formula, symmetry, method, direct absorption onset at α = 10 μm⁻¹ [eV]
Zr4Cu3BaO12, "Im-3, no. 204", ML-r²SCAN shifted to the HSE06 gap, 4.3
K2Te3O7, "P-1, no. 2", ML-r²SCAN shifted to the HSE06 gap, 4.7
Ag2CeCaCl8, "P2/m, no. 10", ML-r²SCAN+rVV10 shifted to the HSE06 gap, 1.5
Fr2SrThCl6F2, Cm, ML-r²SCAN shifted to the HSE06 gap + SOC, 6.6
Cs2Ga2O7B2, "P321, no. 150", ML-r²SCAN shifted to the HSE06 gap, 6.9
Ti3CaO2F10, "R-3m, no. 166", ML-r²SCAN shifted to the HSE06 gap, 5.7
C14H28N4O18S2As2, "P-1, no. 2", ML-r²SCAN+rVV10 shifted to the HSE06 gap, 5.1
SrMgMnF6, P-31c, ML-r²SCAN+U shifted to the HSE06 gap, 9.1
NbMnHfLa2PoO12, "Pna21, no. 33", ML-r²SCAN shifted to the HSE06 gap, 3.5
CaLi4P2, "R-3m, no. 166", ML-r²SCAN shifted to the HSE06 gap, 3.0
Na4Au2AsP, Amm2, ML-r²SCAN shifted to the HSE06 gap, 1.5
AlK2LiF6, "Fm-3m, no. 225", ML-r²SCAN shifted to the HSE06 gap, 10.5
Np2PaNa2S6, "C2/m, no. 12", ML-r²SCAN+rVV10 shifted to the HSE06 gap, 1.9
CoBiBaF6, "P-31c, no. 163", ML-r²SCAN shifted to the HSE06 gap, 6.3
MgGaSN, Pca21, ML-r²SCAN shifted to the HSE06 gap, 4.6
AgYCaSe3, "Cmcm, no. 63", ML-r²SCAN shifted to the HSE06 gap, 3.2
S30H8F10N4, P-1, ML-r²SCAN+rVV10 shifted to the HSE06 gap, 2.9
BiMnB2O6, "P-1, no. 2", ML-r²SCAN+U shifted to the HSE06 gap, 3.5
NiP2N2H6O6, "P3m1, no. 156", ML-r²SCAN+U shifted to the HSE06 gap, 7.2
H8CN10O13, "P-3, no. 147", ML-r²SCAN+rVV10 shifted to the HSE06 gap, 4.3
RuAlLaSrO6, "P-1, no. 2", ML-r²SCAN+U shifted to the HSE06 gap, 1.8
HgB2As2PdF20, P-42m, ML-r²SCAN+rVV10 shifted to the HSE06 gap, 5.7
Sn4H6O6, "P4/mmm, no. 123", ML-r²SCAN+rVV10 shifted to the HSE06 gap, 3.3
CaAlH5 (calcium aluminum pentahydride), "C2221, no. 20", ML-r²SCAN shifted to the HSE06 gap, 4.9